{"formula": "Gd6Sb4O12Te3", "sg": "Fd-3m", "case": "at 300 K", "xc": "ML-r²SCAN", "thermal diffusivity of the lattice [mm²/s]": 1.00}
{"formula": "SrScLiSe3", "sg": "Cmcm, orthorhombic", "case": "at 300 K", "xc": "ML-r²SCAN+rVV10", "thermal diffusivity of the lattice [mm²/s]": 1.36}
{"formula": "BaSrCdSb2", "sg": "P-1, triclinic", "case": "at 300 K", "xc": "ML-r²SCAN+rVV10", "thermal diffusivity of the lattice [mm²/s]": 0.92}
{"formula": "Zn16TeSe7O8", "sg": "Pnma", "case": "at 300 K", "xc": "ML-r²SCAN", "thermal diffusivity of the lattice [mm²/s]": 1.45}
{"formula": "AlIn3Ga14P18", "sg": "P-4m2, tetragonal", "case": "at 300 K", "xc": "ML-r²SCAN", "thermal diffusivity of the lattice [mm²/s]": 26.4}
{"formula": "CaPd(BO3)2", "sg": "R-3, rhombohedral", "case": "at 300 K", "xc": "ML-r²SCAN", "thermal diffusivity of the lattice [mm²/s]": 6.1}
{"formula": "HgP2", "sg": "Pna2_1, orthorhombic", "case": "at 300 K", "xc": "ML-r²SCAN+rVV10", "thermal diffusivity of the lattice [mm²/s]": 1.22}
{"formula": "BaGeOS2", "sg": "P2_12_12_1, orthorhombic", "case": "at 300 K", "xc": "ML-r²SCAN", "thermal diffusivity of the lattice [mm²/s]": 0.89}
{"formula": "SiGeAs", "sg": "C2", "case": "at 300 K", "xc": "ML-r²SCAN", "thermal diffusivity of the lattice [mm²/s]": 16.3}
{"formula": "Si3Sn3Sb4O18", "sg": "P6_3/mmc, hexagonal", "case": "at 300 K", "xc": "ML-r²SCAN", "thermal diffusivity of the lattice [mm²/s]": 1.26}
{"formula": "CaYO2(OH)", "sg": "P2_1/c, monoclinic", "case": "at 300 K", "xc": "ML-r²SCAN", "thermal diffusivity of the lattice [mm²/s]": 1.95}
{"formula": "Ca2HgZnSe4", "sg": "I-42m, tetragonal", "case": "at 300 K", "xc": "ML-r²SCAN+rVV10", "thermal diffusivity of the lattice [mm²/s]": 0.68}
{"formula": "KNaGeO3", "sg": "Cmcm, orthorhombic", "case": "at 300 K", "xc": "ML-r²SCAN", "thermal diffusivity of the lattice [mm²/s]": 1.32}
{"formula": "Ba2PdSb", "sg": "Fm-3m, cubic", "case": "at 300 K", "xc": "ML-r²SCAN+rVV10", "thermal diffusivity of the lattice [mm²/s]": 0.76}
{"formula": "GaSbTe", "sg": "P4_12_12, tetragonal", "case": "at 300 K", "xc": "ML-r²SCAN+rVV10", "thermal diffusivity of the lattice [mm²/s]": 2.66}
{"formula": "CaBi2TiO8", "sg": "P2/m, monoclinic", "case": "at 300 K", "xc": "ML-r²SCAN", "thermal diffusivity of the lattice [mm²/s]": 1.63}